A fitted model's guesses for known or invented materials (not simulated directly):

[ML-DFT-r2SCAN] ordered Ta₀.₅Nb₀.₅Ga₂Co (P3m1): rigidity modulus = 83 GPa